Estimated by a model fitted to DFT

At the ML-r2SCAN+rVV10 level, the rutile-structured SiO2 (110)–Li (110) interface (remark: this method failed a lab check: a work of adhesion's change between two substrates) shows a work of separation W_sep of 1.58 J/m². At the ML-r2SCAN+rVV10 level, P42/mnm IrO2(110) on Fm-3m NiSi2(110) shows a work of separation W_sep of 2.79 J/m².